Estimates, from a fitted model

# ML-estimated bandgap [eV]; ML-estimated volume modulus [GPa]; ML-estimated linear thermal expansion coefficient [10⁻⁶/K]
Ba2P1.79Bi0.21Se5 | 1.96, 27.9, 16.7
Al₂Si₂O₇ | 8.30, 163, 3.8
V₇S₁₂ | 0.31, 80, 14.6
Br₃₁Cs₉GeIn₆ | 2.92, 12.2, 34.3
K₁.₈₄Rb₀.₁₆Y₂Sb₂Se₉ | 1.46, 26.8, 20.1
Ga₂HfS₅ | 2.27, 41.9, 11.0
Ca₂V₄O₁₁ | 1.69, 66, 11.2
LaGa₄Fe₃ReO₁₄ | 1.64, 175, 7.7
Ca₂ZnTeO₆ | 4.27, 146, 11.4
Na₃Fe₂Br₉ | 2.14, 14.9, 28.2
Rb₂LiYBr₆ (Fm3̄m, no. 225) | 5.65, 17.0, 36.1
Cu3WCl2O5 | 2.18, 50.0, 11.6
Co₂.₈Ni₀.₂O₄ | 1.40, 215, 9.2
C₄H₁₀Mg₀.₂Zn₀.₈ | 5.39, 11.5, 28.1
Cu1.96Zn0.99Ge0.28Si0.74Se3.6S0.4 | 1.89, 73, 10.1
K2PAgS4 | 2.79, 23.0, 27.9
Na₂Al₂SnS₆ | 2.87, 23.3, 15.4
Al₀.₀₃In₀.₉₇As | 0.47, 59, 5.1
SrTi(BO₃)₂ | 3.72, 105, 8.7
In₀.₈₃Mn₀.₁₇N | 1.23, 147, 7.0
Ce0.2Ca0.8B6 | 0.94, 161, 5.1
Cd0.4Be0.6Se | 3.17, 72, 7.9
Sr₂Ca₃P₂O₂ | 2.02, 65, 14.1
Ti2S(PS4)2 | 1.55, 15.2, 18.1